All values below are estimates from a machine-learned model of what the named method would give, not calculations or measurements. Some random noise has been added.

Entry for the H interstitial held at the dopant-decorated vacancy Al4V in germanium (remark: all defects neutral): estimated HSE06 interstitial-to-cluster binding energy = about 2.00 eV.
In estimated r2SCAN, the solute segregation energy (energy with the dopant at its preferred interface site less that with it in the semiconductor) associated with C occupying one Ge site sitting between the Ir (fcc) film and the Ge(001) surface (remark: an idealized interface) is -0.25 eV.
The short answer is that the estimated HSE06 defect binding energy (pair and separate parts all uncharged, positive means bound) for S on the Sb sublattice and As substituting for Ga on neighbouring sites in GaSb is 1.2 eV.
Estimated r2SCAN+rVV10 work of separation for Os(0001) on CaF2(111) (fluorite structure) with an amount of Ti equivalent to 0.54 ML trapped beneath the film (remark: this method failed a lab check: a work of adhesion's change between two substrates): 1.5 J/m².
This section concerns Ga substituting for Si at an interface site in the ZrOs/Si(001) stack (remark: an idealized interface), whose dopant segregation energy in estimated r2SCAN is -0.71 eV.
The estimated r2SCAN functional places the bulk-to-interface segregation energy for the In-on-Si substitution at an interface site in the amorphous Al2Mg2O5/Si(001) stack (remark: an idealized interface; a learned potential made the glass) at -0.7 eV.
The estimated HSE06 functional places the pairing energy (isolated neutral defects minus neutral pair, positive if bound) for the 1NN complex of a single Y atom replacing Ga with the Fe_i defect in InGaZnO4 (P2/m) at 0.2 eV.
